Predictions of a model fitted to DFT for real and hypothetical materials (not calculations)

Crystal & Theory & Remark & p-type SBH [eV] \\
\hline
Er$_{5}$Si$_{3}$/Si(110) Schottky junction & ML-r2SCAN with HSE06 band edges & this method failed a lab check; 4f levels left out & 0.77 \\
ErAu on CdZnTe2(001) & ML-r2SCAN with HSE06 band edges & this method failed a lab check; 4f levels left out & 1.13 \\